Formula  Space group  Theory  Lateral contraction ratio ν
Y2Pd3AgF4  P-4m2  ML-r²SCAN  0.375
Hf7Zr2TiN8  I4/m, tetragonal  ML-r²SCAN  0.262
Ta2SbNi  P4/mmm, tetragonal  ML-r²SCAN  0.333
Hf2Rh3Si3  Pmmm, orthorhombic  ML-r²SCAN  0.293
La4InAg7Ir4  Cmcm  ML-r²SCAN  0.356
Cs2AgMn3F12  C2/c, monoclinic  ML-r2SCAN+U  0.303
Y3Al3Cu3Ni4  I4/mmm, tetragonal  ML-r²SCAN  0.333
Sc2LaPt2  P4/mbm  ML-r²SCAN  0.400